La2Lu2IrRu (C2/m, no. 12) by ML-PBEsol => electron-phonon resistivity at 300 K 62 μΩ-cm
V4ZnAlC2 (P-6m2, no. 187) by ML-r2SCAN => electron-phonon resistivity at 300 K 28.3 μΩ-cm